Surrogate-model predictions

Formula, Theory, Remark, Work of separation [J/m²]
NbSi2(0001) grown on LiI(110), estimated r2SCAN+rVV10, this method failed a lab check: work of separation, 0.71
Cu(110) grown on TlF3(101), estimated r2SCAN+rVV10, this method failed a lab check: work of separation, 3.19